Values estimated by a neural network for known or invented materials (not calculations):

Crystal & Symmetry & System & Functional & Result \\
\hline
SrMg$_{2}$PtIn & I4mm, No. 107 & - & ML-r2SCAN meta-GGA & N(E$_{F}$) 0.536 per eV per atom \\
KCu$_{6}$Ag$_{3}$O$_{8}$ & P-1, No. 2 & - & ML-r2SCAN+U & maximum magnetic moment on an individual atom 0.66 Bohr magnetons \\
AgHgFeF6 & F-43m & - & ML-r2SCAN+U & Young's modulus of elasticity 39.7 GPa \\
Sm$_{3}$AlO$_{6}$ & Cmc2$_{1}$, No. 36 & temp. 300 K & ML-r2SCAN meta-GGA & percentage of lattice thermal conductivity from wave-like tunnelling 7.6 \\